1. AlBeCaSbSi (P3m1): ML-r²SCAN shear modulus 41 GPa